Machine-learning estimates, not calculations

| Crystal | Theory | Remark | Work of separation W_sep [J m-2] |
|---|---|---|---|
| TaN(101̄0) [P6̄m2]/Fe₂B(211) | ML-predicted r²SCAN+rVV10 | - | 2.44 |
| NbGa₃(001)/fcc Co(100) | ML-predicted r²SCAN+rVV10 | - | 3.56 |
| NdS₂(100)/AlSb(100) | ML-predicted r²SCAN+rVV10 | - | 0.68 |
| NbIr₃(111)/Ta₄AlC₃(0001) | ML-predicted r²SCAN+rVV10 | - | 5.67 |
| Na(110) on SiO2(100) (rutile structure) | ML-predicted r²SCAN+rVV10 | this method failed a lab check: a work of adhesion's change between two substrates | 0.73 |
| Ta(110)/NaLuS₂(101̄4) | ML-predicted r²SCAN+rVV10 | this method failed a lab check: work of separation | 1.41 |
| Ba₂ZnN₂(101)/PdS(001) | ML-predicted r²SCAN+rVV10 | - | 1.64 |
| Pt(110)/NbRh₃(111) | ML-predicted r²SCAN+rVV10 | - | 4.39 |
| Co₂MnGa(110)/LaPd₃(111) | ML-predicted r²SCAN+rVV10 | - | 3.07 |
| P-6m2 TaN(10-10) on P63/mcm Zr5Al3C(10-10) | ML-predicted r²SCAN+rVV10 | - | 2.73 |
| Fe(110)/Sr(101̄1) | ML-predicted r²SCAN+rVV10 | - | 2.25 |
| CaWO₄(112) (scheelite type)–La(111) interface | ML-predicted r²SCAN+rVV10 | this method failed a lab check: a work of adhesion's change between two substrates | 1.18 |
| HfC(100)/BaSi₂O₅(100) | ML-predicted r²SCAN+rVV10 | this method failed a lab check: work of separation | 0.38 |
| ZnSnAs₂(100)/AgAlS₂(101) | ML-predicted r²SCAN+rVV10 | - | 0.7 |
| C2/c NdB3O6(10-1) on F-43m AlAs(100) | ML-predicted r²SCAN+rVV10 | - | 0.86 |
| Fm-3m Co2MnSn(111) on Fd-3m HfMo2(111) | ML-predicted r²SCAN+rVV10 | - | 5.13 |
| Nb₃Al₂C(110)/RbErS₂(0001) | ML-predicted r²SCAN+rVV10 | this method failed a lab check: work of separation | 0.41 |
| TlBr(100)/Cu₃TaSe₄(100) | ML-predicted r²SCAN+rVV10 | - | 0.54 |
| Sc₂C(101̄0)/Ta₃N₅(110) | ML-predicted r²SCAN+rVV10 | this method failed a lab check: work of separation | 4 |
| Cr₅B₃(112)/TiAl(101) | ML-predicted r²SCAN+rVV10 | - | 4.66 |
| Pd₂B(101)/Na(110) | ML-predicted r²SCAN+rVV10 | - | 1.74 |
| Ni₂Si(001)/Hf₂Si(211) | ML-predicted r²SCAN+rVV10 | - | 4.03 |
| Pt(100)/WS₂(0001) | ML-predicted r²SCAN+rVV10 | this method failed a lab check: work of separation | 1.56 |
| Mg(0001)/Rb₂PtS₂(001) | ML-predicted r²SCAN+rVV10 | this method failed a lab check: work of separation | 0.27 |
| Cu₂MgSiSe₄(010)/Ag₃AsS₄(010) | ML-predicted r²SCAN+rVV10 | - | 0.7 |
| VN(100)/MgGeAs₂(100) | ML-predicted r²SCAN+rVV10 | this method failed a lab check: work of separation | 1.26 |
| Fm-3m Fe3Si(110) on Cmce Ga(001) | ML-predicted r²SCAN+rVV10 | - | 2.49 |
| Gd₂BiO₂(001)/Ag₂F(101̄0) | ML-predicted r²SCAN+rVV10 | - | 3.24 |
| Pd₇Se₄(010)/Ni₂In₃(011̄1) | ML-predicted r²SCAN+rVV10 | - | 2.15 |
| SnTe(111)/NaHoS₂(0001) | ML-predicted r²SCAN+rVV10 | - | 0.63 |
| P-3m1 Sb2Te(0001) on Pm-3m VIr3(110) | ML-predicted r²SCAN+rVV10 | - | 2.63 |
| Ni₃B(011)/YRh₂(100) | ML-predicted r²SCAN+rVV10 | - | 3.53 |